Estimated by a model fitted to DFT

We ran ML-r2SCAN+rVV10 on orthorhombic SrNbO₃(100) with a rhombohedral Ni₃Se₂(011̄2) overlayer and found that its work of separation is 2.05 J/m².
When hexagonal Li₃P(0001) with a pyrite-type PdAs₂(111) overlayer is calculated with ML-r2SCAN+rVV10 (remark: this method failed a lab check: work of separation), the work of separation is 1.55 J/m².
When the rock salt-structured HfN(001)–Ni(111) interface is calculated with ML-r2SCAN+rVV10 (remark: this method has passed no lab check, and failed one on pairs that react), the work of separation is 3.67 J/m².
When Fm-3m HoS(100) on P63/mmc Mo2GaC(0001) is calculated with ML-r2SCAN+rVV10, the work of separation is 2.49 J/m².
When tetragonal PtS(100) with a fcc Rh(111) overlayer is calculated with ML-r2SCAN+rVV10 (remark: this method failed a lab check: work of separation), the work of separation is 2.34 J/m².
When C15 HfMo₂(110) with a tetragonal Zr₅Te₄(100) overlayer is calculated with ML-r2SCAN+rVV10, the work of separation is 2.11 J/m².
When Pm-3m Pd3Sn(111) on C2/m TaTe2(20-1) is calculated with ML-r2SCAN+rVV10, the work of separation is 1.13 J/m².
We ran ML-r2SCAN+rVV10 on trigonal MgBr₂(0001) with a hcp Lu(0001) overlayer (remark: this method failed a lab check: work of separation) and found that its work of separation is 0.38 J/m².
When cubic SrTiO₃(110) with a C15 YRh₂(110) overlayer is calculated with ML-r2SCAN+rVV10 (remark: this method failed a lab check: work of separation), the work of separation is 2.03 J/m².
When orthorhombic Ca₃VN₃(001) with an aragonite-type LaBO₃(100) overlayer is calculated with ML-r2SCAN+rVV10, the work of separation is 1.25 J/m².
When Cmce Ga(111) on P63/mmc Ti2GaN(0001) is calculated with ML-r2SCAN+rVV10, the work of separation is 3.95 J/m².
When cubic AlP(110) with an orthorhombic InOF(100) overlayer is calculated with ML-r2SCAN+rVV10, the work of separation is 1.87 J/m².